Calculated results with some random noise added

formula; space group; system; theory; remark; result
zincblende silicon carbide; -; vacancy-hydrogen pair (v_{Si}–H_{i}); approximate HSE06 hybrid DFT; "v_Si–H_i can rearrange into a lower defect; v_Si can rearrange into a lower defect"; binding energy (positive if they attract) (v_Si(-1) + H_i(+1) → v_Si–H_i(0)) 3.82 eV
zinc-blende GaAs; F-43m; B on Ga's site next to N on As's site; approximate HSE06 hybrid DFT; -; binding energy (positive if they attract) (B_Ga(0) + N_As(0) → B_Ga–N_As(0)) -0.6 eV
β-gallium(III) oxide; -; beryllium-carbon pair (Be_{Ga}–C_{O}); approximate HSE06 hybrid DFT; the host may rearrange around C_O(+2); binding energy (positive if they attract) (Be_Ga(-1) + C_O(+2) → Be_Ga–C_O(+1)) 1.63 eV
hexagonal lanthana; -; silicon-oxygen pair (Si_{La}–O_{i}); approximate HSE06 hybrid DFT; -; binding energy (positive if they attract) (Si_La(+1) + O_i(0) → Si_La–O_i(+1)) -0.16 eV
antiferrodistortive STO; -; magnesium-sodium pair (Mg_{Ti}–Na_{Sr}); approximate HSE06 hybrid DFT; "sensitive to the host's soft mode; the perfect host can distort, which the reference lacks"; binding energy (positive if they attract) (Mg_Ti(-2) + Na_Sr(-1) → Mg_Ti–Na_Sr(-3)) -0.09 eV
diamond cubic silicon; -; germanium-copper pair (Ge_{Si}–Cu_{i}); approximate HSE06 hybrid DFT; -; binding energy (positive if they attract) (Fermi level at mid-gap) -0.2 eV
carbon; Fd-3m; nitrogen-carbon pair (N_{C}–C_{i}); approximate HSE06 hybrid DFT; -; binding energy (positive if they attract) (N_C(0) + C_i(-1) → N_C–C_i(-1)) 5.91 eV
rutile GeO2; P42/mnm; Al on Ge's site next to interstitial H; approximate HSE06 hybrid DFT; -; binding energy (positive if they attract) (Al_Ge(-1) + H_i(+1) → Al_Ge–H_i(0)) 0.51 eV
monoclinic ZrO2; P21/c; N on O's site next to Nb on Zr's site; approximate HSE06 hybrid DFT; -; binding energy (positive if they attract) (N_O(-1) + Nb_Zr(+1) → N_O–Nb_Zr(0)) 0.35 eV
bixbyite In2O3; Ia-3; C on O's site next to Hf on In's site; approximate HSE06 hybrid DFT; -; binding energy (positive if they attract) (C_O(+2) + Hf_In(+1) + 3 e⁻ → C_O–Hf_In(0)) -0.55 eV
α-quartz SiO2; P3221; Hf on Si's site next to P on Si's site; approximate HSE06 hybrid DFT; -; binding energy (positive if they attract) (Fermi level at the valence band's top) 0.14 eV
ordered Hf0.5Zr0.5O2; Pc; carbon-yttrium pair (C_{O}–Y_{Hf}), an ordered alloy; approximate HSE06 hybrid DFT; "the host may rearrange around C_O–Y_Hf(+3); the host may rearrange around C_O(+4)"; binding energy (positive if they attract) (C_O(+4) + Y_Hf(-1) → C_O–Y_Hf(+3)) 0.53 eV